Surrogate-model predictions

Crystal & Functional & Remark & Work of separation [J/m²] \\
\hline
ZrSiSe (001)/ZrB$_{12}$ (110) junction & ML-r²SCAN+rVV10 & - & 1.09 \\
Fm-3m Co(100) on F-43m GaAs(100) & ML-r²SCAN+rVV10 & this method failed a lab check: work of separation & 2.53 \\
Fm-3m Co2FeAl(110) on Pnma SrNbO3(100) & ML-r²SCAN+rVV10 & - & 2.79 \\
Ru (0001)/Hf (10-10) junction & ML-r²SCAN+rVV10 & - & 5.12 \\
Fd-3m HfMo2(110) on P63/mmc Cr2AlC(0001) & ML-r²SCAN+rVV10 & - & 4.95 \\
CoGe (110)/Ho (0001) junction & ML-r²SCAN+rVV10 & - & 3.62 \\
Pd(111) on AlN(11−20) (wurtzite structure) & ML-r²SCAN+rVV10 & this method failed its lab check & 2.35 \\
In (001)/Mg (10-10) junction & ML-r²SCAN+rVV10 & - & 1.25 \\
Pnma MoGe2(001) on Fm-3m Pb(100) & ML-r²SCAN+rVV10 & - & 1.9 \\
hexagonal NbN (10-12)/cubic C (100) junction & ML-r²SCAN+rVV10 & this method failed a lab check: work of separation & 5.87 \\
Ni (111)/Ba$_3$In$_2$O$_6$ (001) junction & ML-r²SCAN+rVV10 & this method failed a lab check: work of separation & 0.97 \\
Yb (110)/CuCl (110) junction & ML-r²SCAN+rVV10 & this method failed a lab check: work of separation & 2.19 \\